Within ML-r2SCAN+rVV10, rhombohedral Ba$_3$Be$_4$P$_4$Te in R-3m, #166 is found to have a bulk modulus K of 60 GPa.
Within ML-r2SCAN meta-GGA, Ta2MnCr3 in R-3m is found to have a bulk modulus K of 229 GPa.